Rough figures, taken from calculations and perturbed at random

crystal	symmetry	case	method	remark	result
WSe2	-	interstitial N atom, q = 0, bulk 2H, unpaired electrons: 1	approximate r2SCAN	-	activation energy for migration (within the (0 0 1) plane) 2.42 eV
bixbyite In2O3	-	Si on interstitial sites in the +4 charge state	approximate r2SCAN	-	long-range migration barrier (in all three dimensions) 2.55 eV
GaSb	F-43m	Si migration by the interstitial mechanism, zinc-blende, charge 0	approximate HSE06	-	energy barrier for diffusion (excluding formation) (in all three dimensions) 0.34 eV
WS2	P63/mmc	vanadium migration by the interstitial mechanism, bulk 2H, charge +2, unpaired electrons: 3	approximate HSE	r2SCAN's barrier changed by -0.15 eV from the smaller supercell to the larger, so it may not be converged in the cell's size	migration barrier in the (0 0 1) plane 1.42 eV